Surrogate-model predictions

crystal; functional; interfacial work of separation [J m⁻²]
Al(111)/Mo2C(111) interface; surrogate r²SCAN+rVV10; 3.85